## Ba$_{2}$NaMg$_{2}$Cd$_{3}$ (P4/mmm)
ML-r²SCAN results
remark: probably metallic, and in good metals electrons carry most of the heat
minimum lattice thermal conductivity: 0.344 W/(m K)

## BaZn$_{6}$HgS$_{4}$O$_{4}$ (P$\bar{1}$)
ML-r²SCAN results
minimum lattice thermal conductivity: 0.736 W/(m K)

## Mn3Rh2Pt (Cmmm)
ML-r²SCAN results
remark: probably metallic, and in good metals electrons carry most of the heat
minimum lattice thermal conductivity: 1.03 W/(m K)

## Y2IrPdSi4 (Amm2)
ML-r²SCAN results
remark: probably metallic, and in good metals electrons carry most of the heat
minimum lattice thermal conductivity: 0.87 W/(m K)

## Ca2MnSb4Ga3 (P-4m2)
ML-r²SCAN results
remark: probably metallic, and in good metals electrons carry most of the heat
minimum lattice thermal conductivity: 0.431 W/(m K)

## Ni$_{3}$Ru (P4/mbm)
ML-r²SCAN results
remark: probably metallic, and in good metals electrons carry most of the heat
minimum lattice thermal conductivity: 1.42 W/(m K)

## Ba2Pt4VGe3 (P-4m2)
ML-r²SCAN results
remark: probably metallic, and in good metals electrons carry most of the heat
minimum lattice thermal conductivity: 0.528 W/(m K)

## Sc$_{4}$Au$_{2}$Pd$_{5}$ (P2/m)
ML-r²SCAN results
remark: probably metallic, and in good metals electrons carry most of the heat
minimum lattice thermal conductivity: 0.691 W/(m K)